# ML estimates for possibly hypothetical materials (not calculations)

Q: What does ML-r2SCAN+rVV10 with HSE06 band edges give for the Ag_{i} defect in AuLaBaTeSe2 (Cmcm) (in the growth that favours it most) (remark: further charges may be stable)?
A: The energy of defect formation with the Fermi level at the gap centre is 1.15 eV.

Task: estimate the ML model of the study of a defect (r2SCAN, against HSE06's band edges) result for the Te_{I} defect in Al16P8I13Br11 (P1) (remark: further charges may be stable).
Answer: defect formation energy E_f (EF at midgap, most favorable chemical potentials) 0.59 eV

Q: What does ML-r2SCAN with HSE06 band edges give for the V_{O} defect in BiIn3B4O12 (R32) (in the growth that favours it most) (remark: further charges may be stable)?
A: The energy of defect formation with the Fermi level at the gap centre is 2.11 eV.

Q: What does ML-r2SCAN with HSE06 band edges give for F on O's site in SiAs2O5 (P42/n) (in the growth that favours it most) (remark: further charges may be stable)?
A: The energy of defect formation with the Fermi level at the gap centre is 1.13 eV.

Q: What does an ML model of the study of a defect (r2SCAN+rVV10, against HSE06's band edges) give for interstitial H in Si2Se (Cmcm) (remark: further charges may be stable)?
A: The defect formation energy E_f (EF at midgap, most favorable chemical potentials) is 1.66 eV.

Q: What does ML-r2SCAN+rVV10 with HSE06 band edges give for the K_{Ho} defect in KHoS2 (potassium holmium sulfide) (R-3m) (in the growth that favours it most) (remark: further charges may be stable)?
A: The energy of defect formation with the Fermi level at the gap centre is 0.74 eV.

Task: estimate the ML-r2SCAN+rVV10 with HSE06 band edges result for K on Ba's site in BaSe (Pnma) (in the growth that favours it most) (remark: further charges may be stable).
Answer: energy of defect formation with the Fermi level at the gap centre -0.20 eV

Q: What does ML-r2SCAN with HSE06 band edges give for the V_{Ga} defect in CaPtGa2O5 (calcium platinum gallium oxide) (Pccn) (in the growth that favours it most) (remark: further charges may be stable)?
A: The energy of defect formation with the Fermi level at the gap centre is 1.37 eV.

Q: What does an ML model of the study of a defect (r2SCAN, against HSE06's band edges) give for the Ta_{i} defect in bismutocolumbite (bismuth niobate) (remark: further charges may be stable)?
A: The defect formation energy E_f (EF at midgap, most favorable chemical potentials) is 0.32 eV.

Task: estimate the ML-r2SCAN+rVV10 with HSE06 band edges result for the Gd_{Ca} defect in Ca2SiSe4 (Pnma) (in the growth that favours it most) (remark: further charges may be stable).
Answer: energy of defect formation with the Fermi level at the gap centre 0.36 eV

Task: estimate the ML-r2SCAN+rVV10 with HSE06 band edges result for the Se_{P} defect in SrCaP2 (strontium calcium phosphide) (P-62m) (in the growth that favours it most) (remark: further charges may be stable).
Answer: energy of defect formation with the Fermi level at the gap centre 1.34 eV

Task: estimate the ML-r2SCAN with HSE06 band edges result for V on Al's site in Ga7AlO12 (P-1) (in the growth that favours it most) (remark: further charges may be stable).
Answer: energy of defect formation with the Fermi level at the gap centre -0.13 eV

Task: estimate the ML-r2SCAN with HSE06 band edges result for the O_{F} defect in Ba2ZnF6 (barium zinc fluoride) (I4/mmm) (in the growth that favours it most) (remark: further charges may be stable).
Answer: energy of defect formation with the Fermi level at the gap centre 0.65 eV

Q: What does ML-r2SCAN+rVV10 with HSE06 band edges give for the Mg_{Hg} defect in MgHgSe2 (magnesium mercury selenide) (P3m1) (in the growth that favours it most) (remark: further charges may be stable)?
A: The energy of defect formation with the Fermi level at the gap centre is -0.06 eV.

Q: What does ML-r2SCAN+rVV10 with HSE06 band edges give for the V_{S} defect in Na2GeS3 (Cmc2_1) (in the growth that favours it most) (remark: further charges may be stable)?
A: The energy of defect formation with the Fermi level at the gap centre is 0.95 eV.

Task: estimate the ML-r2SCAN with HSE06 band edges result for the Sr_{Tm} defect in RbTmO2 (rubidium thulium oxide) (R-3m) (in the growth that favours it most) (remark: further charges may be stable).
Answer: energy of defect formation with the Fermi level at the gap centre -0.44 eV